2L-CdPSe3 / ML-r²SCAN+rVV10 (remark: this method failed a lab check) / separation energy per unit area: 0.249 J/m2
2L-Zr3Br8 / ML-r²SCAN+rVV10 (remark: this method failed a lab check) / separation energy per unit area: 0.225 J/m2
bilayer ReSeTe / ML-r²SCAN+rVV10 (remark: this method failed a lab check) / separation energy per unit area: 0.336 J/m2
bilayer WS2 (group 160) / ML-r²SCAN+rVV10 (remark: this method failed a lab check) / separation energy per unit area: 0.344 J/m2
2L-BiSe2 / ML-r²SCAN+rVV10 (remark: this method failed a lab check) / separation energy per unit area: 0.338 J/m2
2L-HfTeS / ML-r²SCAN+rVV10 (remark: this method failed a lab check) / separation energy per unit area: 0.278 J/m2
2L-FeOCl / ML-r²SCAN+rVV10 (remark: this method failed a lab check) / separation energy per unit area: 0.222 J/m2
2L-Nb2Se3 / ML-r²SCAN+rVV10 (remark: this method failed a lab check) / separation energy per unit area: 0.373 J/m2
2L-PdS / ML-r²SCAN+rVV10 (remark: this method failed a lab check) / separation energy per unit area: 0.496 J/m2
bilayer InSiTe3 / ML-r²SCAN+rVV10 (remark: this method failed a lab check) / separation energy per unit area: 0.260 J/m2
2L-CrGeSe / ML-r²SCAN+rVV10 (remark: this method failed a lab check) / separation energy per unit area: 0.409 J/m2
2L-SnCu2Te4 / ML-r²SCAN+rVV10 (remark: this method failed a lab check) / separation energy per unit area: 0.392 J/m2
bilayer VAgP2S6 / ML-r²SCAN+rVV10 (remark: this method failed a lab check) / separation energy per unit area: 0.249 J/m2
bilayer HfRhSe4 / ML-r²SCAN+rVV10 (remark: this method failed a lab check) / separation energy per unit area: 0.366 J/m2
2L-LiC3H3O3 / ML-r²SCAN+rVV10 (remark: this method failed a lab check) / separation energy per unit area: 0.352 J/m2
2L-V2PdSe6 / ML-r²SCAN+rVV10 (remark: this method failed a lab check) / separation energy per unit area: 0.378 J/m2
2L-Ca3Cu2O4I2 / ML-r²SCAN+rVV10 (remark: this method failed a lab check) / separation energy per unit area: 0.284 J/m2
2L-Ca2CdO2I2 / ML-r²SCAN+rVV10 (remark: this method failed a lab check) / separation energy per unit area: 0.258 J/m2
bilayer AlSe / ML-r²SCAN+rVV10 (remark: this method failed a lab check) / separation energy per unit area: 0.224 J/m2
2L-PdBr2 / ML-r²SCAN+rVV10 (remark: this method failed a lab check) / separation energy per unit area: 0.262 J/m2
2L-MgAsSe3 / ML-r²SCAN+rVV10 (remark: this method failed a lab check) / separation energy per unit area: 0.242 J/m2
2L-WSSe / ML-r²SCAN+rVV10 (remark: this method failed a lab check) / separation energy per unit area: 0.353 J/m2
2L-YCl3 / ML-r²SCAN+rVV10 (remark: this method failed a lab check) / separation energy per unit area: 0.149 J/m2